Al2O3–crystalline OsTa interface, with 7 O/nm² at the interface | ML-r²SCAN (remark: a learned potential made the glass; this method failed a lab check) | eWF: 4.78 eV